Approximate values from a learned model for known or invented materials.

Compound & Space group & Case & Method & Remark & Result \\
\hline
Fd-3m ZrW2(100) on P212121 GeF2(011) & - & - & ML-r2SCAN+rVV10 with HSE06 band edges & this method failed a lab check & n-type Schottky barrier height 2.36 eV \\
tetragonal cadmium tin nitride (CdSnN2) & I-42d, tetragonal & (100) facet & ML-r2SCAN+rVV10 & - & surface energy γ 1.85 J/m^2 \\
triclinic Fr4Cr2Ga3Mo6RhO32 & P-1, triclinic & - & ML-r²SCAN & - & electron effective mass m* 21.5 mₑ \\
I4/mmm Hf3Te2(001) on P42/mcm AgTaF6(001) & - & - & ML-r2SCAN+rVV10 with HSE06 band edges & this method failed a lab check & n-type Schottky barrier height 2.11 eV \\
LaRh2 on InAlAs2(110) & - & - & ML-r²SCAN & - & interfacial energy σ -0.10 J/m^2 \\
a-Hf18.8Y14.5Al2.9O63.8 & - & - & ML-r2SCAN+rVV10 & a learned potential made the glass & mass density ρ_m 7.40 g/cm^3 \\
Lu3Ca on amorphous Al2O3 & - & - & ML-r²SCAN & a learned potential made the glass & unrelaxed work of adhesion 3.68 J/m^2 \\
Mo on GaN(0001) & - & - & ML-r²SCAN & - & interfacial energy σ 1.62 J/m^2 \\
ZrNbSb & I4/mmm & (001) surface & ML-r²SCAN & - & work function φ 3.23 eV \\
rhombohedral Mg2FeAsO6 & R3, rhombohedral & at a temperature of 300 K & ML-r2SCAN+U & - & isotopically pure lattice thermal conductivity 12.1 W/(m K) \\
Ni(001) coating on Nb2O5(111) (B-type pentoxide type) & - & - & ML-r2SCAN+rVV10 & this method failed a lab check & work of separation 1.53 J/m^2 \\
CdMgS (Cd content 93.75%)/ZnMgSe (Zn content 50%) heterostructure (substrate: InP(001)) & - & - & ML-HSE06 + SOC & this method failed a lab check & CBM of Zn0.5Mg0.5Se relative to Cd0.9375Mg0.0625S 0.83 eV \\
bcc Nb(110) grown on monoclinic ZnSiO3(100) & - & - & ML-r2SCAN+rVV10 & this method failed a lab check & work of separation 2.10 J/m^2 \\
monoclinic NaV6S8 & P2, monoclinic & - & ML-r2SCAN+D4 & - & bulk modulus K 63 GPa \\
orthorhombic Tb2Ir2Hg & Immm, orthorhombic & (011) facet & ML-r²SCAN & - & surface energy γ 1.34 J/m^2 \\
rhombohedral SrPt2Au4Ru & R-3m, rhombohedral & - & ML-r²SCAN & - & predicted band-gap energy 0.00 eV \\
trigonal Mn2GaSi & P-31m, trigonal & - & ML-r²SCAN & - & predicted band-gap energy 0.00 eV \\
orthorhombic scandium oxyiodide (ScOI) & Pmmn, orthorhombic & (001) facet & ML-r2SCAN+D4 & - & IP 6.50 eV \\
orthorhombic ZnMnO4 & Cmcm, orthorhombic & - & ML-r²SCAN & - & bulk modulus K 84 GPa \\
orthorhombic Ti2SiO5 & Fddd, orthorhombic & - & ML-r2SCAN+U & - & hole effective mass m_p* 6.4 mₑ \\
rhombohedral Na3Hf7Cu15Te21Se2 & R3m, rhombohedral & - & ML-HSE06 & - & ε_∞ 8.0 \\
CsRbYb2P2 & P4mm & - & ML-r²SCAN & - & bulk modulus K 23.4 GPa \\
hexagonal Zr2AuC & P63/mmc, hexagonal & - & ML-PBEsol & - & formation energy -0.73 eV atom⁻¹ \\
monoclinic CaTi3B & Pc, monoclinic & - & ML-r²SCAN & - & shear modulus G 41.3 GPa \\